A fitted model's guesses for possibly hypothetical materials

When a Ba3P4(010) [Fdd2]/ScNbO4(110) [P2/c] junction is calculated with ML-r2SCAN+rVV10 with HSE06 band edges, the band offset VBM(Ba3P4) − VBM(ScNbO4) is 4.03 eV. When LiCuMn5Te8 (P-42m) is calculated with ML-r²SCAN, the compression modulus is 25.0 GPa. When BaTcO3 (I4/mmm) is calculated with ML-HSE06, the high-frequency dielectric constant is 6.17. When Sc2FeAuN8O12 (20-21) (P3) is calculated with ML-r2SCAN+rVV10, the ionization potential (IP) is 6.26 eV. When HfRuZn4 (111) (F-43m) is calculated with ML-RPBE, the hydrogen adsorption energy calculated with the RPBE functional is -0.65 eV. We ran ML-r²SCAN on Ta6BeGe2 (P-62m) and found that its shear modulus is 110 GPa. We ran ML-r2SCAN+U+rVV10 on Cs7Mn8Tl7Br2Cl30 (P2_1/c) and found that its effective mass of holes is 9.3 m_0. We ran ML-HSE06 on Cs2RbBi2Ta3O12 (P2_1/m) and found that its predicted E_g is 4.19 eV. When monolayer ZrS3 on TaN(110) is calculated with ML-r2SCAN+rVV10, the unrelaxed work of adhesion is 4.91 J/m². When the (110) surface of TbSn3Bi5 (P2/m) is calculated with ML-RPBE, the CO adsorption energy (RPBE) is -0.31 eV. We ran ML-HSE06 on the point defect H_i in Mg2GaSbN4 (Pmn2_1) (remark: further charges may be stable) and found that its (+/0) defect level above the top of the valence band is 2.61 eV. We ran ML-r2SCAN+rVV10 on La4SbTe3 (Ia-3d) and found that its compression modulus is 60 GPa.